Learned estimates of DFT results (not simulated directly)

Task: estimate the ML-r²SCAN result for a dilute Y solute in Ir (I4/mmm).
Answer: solution energy referenced to the solute's elemental chemical potential -0.63 eV

Q: What does ML-r²SCAN give for Pd at infinite dilution in bcc wolfram?
A: The solution energy referenced to the solute's elemental chemical potential is 1.48 eV.

Q: What does ML-HSE give for the point defect Mn_In in perovskite bismuth indate (Pna21) (remark: further charges may be stable)?
A: The transition level ε(+1/0) measured from the VBM is 1.18 eV.

Q: What does ML-r²SCAN give for TmNiSb (F-43m)?
A: The hole eff. mass is 0.307 mₑ.

Q: What does ML-HSE give for the point defect Al_Si in As1 Cu1 S1 Si1 (R3m) (remark: further charges may be stable)?
A: The transition level ε(0/−1) measured from the VBM is 0.07 eV.

Q: What does ML-r²SCAN give for C1 In2 Zr2 (P-3m1)?
A: The predicted Eg is 0.00 eV.

Q: What does ML-r²SCAN give for glassy Si27.5Y8.3Ti1.9O44.2N18.1 (remark: a learned potential made the glass)?
A: The energy of formation (E_form) is -2.52 eV per atom.

Q: What does ML-GGA-PBEsol give for Zr8Ru3Zn (P4/mmm)?
A: The resistivity ρ at 300 K is 29.9 uOhm cm.